Formula; Space group; Method; Result
Fe₉MgHf₅SbP; #160; ML-r²SCAN; plasma frequency 1.55 eV
PdO2; C2/c; ML-r²SCAN; shear modulus 63 GPa